These calculated values have been blurred a little, so none is exact.

Approximate r2SCAN puts the association energy for (Hf$_\text{Al}$-Zn$_\text{Al}$)[2+] from Hf$_\text{Al}$[+] + Zn$_\text{Al}$[+] (energy released on pairing) for Hf on Al's site next to Zn on Al's site in α-Al2O3 (R-3c) at -0.2 eV.
Modelling the (Al$_\text{Ga}$ + Al$_\text{Ga}$) complex in wurtzite GaN (P6$_{3}$mc, No. 186) with approximate HSE06, one finds that the association energy for Fermi level in the middle of the gap (energy released on pairing) is -0.50 eV.
Within the approximate HSE06 approximation, the association energy for (Au$_\text{Si}$-N$_\text{Si}$)[+] from Au$_\text{Si}$[0] + N$_\text{Si}$[+] (energy released on pairing) for the (N$_\text{Si}$ + Au$_\text{Si}$) complex in Si-I takes the value 1.48 eV.
According to approximate HSE06, the association energy for Fermi level at the conduction band minimum (energy released on pairing) for the (H$_\text{i}$ + F$_\text{i}$) complex in low quartz (SiO$_{2}$) (remark: F_i can rearrange into a lower defect) equals about -0.56 eV.
Note on the (Be$_\text{B}$ + Be$_\text{B}$) complex in cubic BAs (F-43m, No. 216): association energy for Fermi level at the valence band maximum (energy released on pairing) with approximate HSE06 is about 0.15 eV.
[approximate r2SCAN] The association energy for (Si$_\text{Zr}$-H$_\text{i}$)[-] from Si$_\text{Zr}$[0] + H$_\text{i}$[-] (energy released on pairing) for the (H$_\text{i}$ + Si$_\text{Zr}$) complex in monoclinic ZrO$_{2}$ (P2$_{1}$/c, No. 14) is 1.91 eV.
If you need the association energy for (Si$_\text{Al}$-Zn$_\text{Al}$)[+] from Si$_\text{Al}$[+] + Zn$_\text{Al}$[0] (energy released on pairing) for the (Zn$_\text{Al}$ + Si$_\text{Al}$) complex in α-Al$_{2}$O$_{3}$, approximate PBE0 gives 0.2 eV.
Estimated association energy for (F$_\text{O}$-Lu$_\text{Hf}$)[0] from F$_\text{O}$[+] + Lu$_\text{Hf}$[-] (energy released on pairing) for the (Lu$_\text{Hf}$ + F$_\text{O}$) complex in monoclinic HfO$_{2}$ (approximate PBE0): 0.38 eV.
When the (Mg$_\text{C}$ + As$_\text{C}$) complex in C (Fd-3m, No. 227) is treated with approximate HSE06, the association energy for (As$_\text{C}$-Mg$_\text{C}$)[-] from As$_\text{C}$[+] + Mg$_\text{C}$[2-] (energy released on pairing) is about 2.4 eV.
Approximate HSE06 association energy for (S$_\text{O}$-V$_\text{O}$)[2+] from S$_\text{O}$[0] + V$_\text{O}$[2+] (energy released on pairing) for the (V$_\text{O}$ + S$_\text{O}$) complex in β-Ga$_{2}$O$_{3}$ (C2/m, No. 12): 1.57 eV.
The entry for the (La$_\text{Al}$ + Cl$_\text{O}$) complex in corundum (Al$_{2}$O$_{3}$) records the approximate HSE06 association energy for Fermi level in the middle of the gap (energy released on pairing) as about 0.86 eV.
Our approximate HSE06 estimate of the association energy for (Ga$_\text{Al}$-Li$_\text{Al}$)[2-] from Ga$_\text{Al}$[0] + Li$_\text{Al}$[2-] (energy released on pairing) for the (Li$_\text{Al}$ + Ga$_\text{Al}$) complex in w-AlN is about 0.1 eV.
With exchange and correlation described by approximate HSE06, the association energy for Fermi level in the middle of the gap (energy released on pairing) for the (Ti$_\text{Hf}$ + In$_\text{Hf}$) complex in monoclinic HfO$_{2}$ is 0.2 eV.
The short answer is that the approximate r2SCAN association energy for (C$_\text{O}$-Sr$_\text{Hf}$)[3-] from C$_\text{O}$[-] + Sr$_\text{Hf}$[2-] (energy released on pairing) for C on O's site next to Sr on Hf's site in monoclinic HfO2 (P21/c) is about -0.4 eV.
